ML-DFT-r2SCAN predicts that tetragonal Al1 Sc4 Y5 in P4/mmm, tetragonal has a resistivity times mean free path of 28.5 ×10⁻¹⁶ Ω m².
ML-DFT-r2SCAN predicts that SrMn8As3P4 in P-6m2 has a resistivity times mean free path of 35.3 ×10⁻¹⁶ Ω m².
ML-DFT-r2SCAN gives Ti4YAlO2 in P-6m2 a resistivity times mean free path of 25.0 ×10⁻¹⁶ Ω m².
ML-DFT-r2SCAN gives tetragonal Al1 Co4 Fe2 Si1 in P4/mmm, tetragonal a resistivity times mean free path of 15.6 ×10⁻¹⁶ Ω m².
ML-r²SCAN+rVV10 gives monoclinic Ni2 S3 Ta1 in P21/m, monoclinic a resistivity times mean free path of 38.1 ×10⁻¹⁶ Ω m².
ML-DFT-r2SCAN predicts that tetragonal Ca2 Ga4 Ge2 Li1 in I4/mmm, tetragonal has a resistivity times mean free path of 16.7 ×10⁻¹⁶ Ω m².
ML-DFT-r2SCAN gives Dy3Lu6Fe3B12C2 in Pbam a resistivity times mean free path of 47.5 ×10⁻¹⁶ Ω m².
ML-DFT-r2SCAN predicts that cubic Al1 Au1 Ca1 in F-43m, cubic has a resistivity times mean free path of 12.2 ×10⁻¹⁶ Ω m².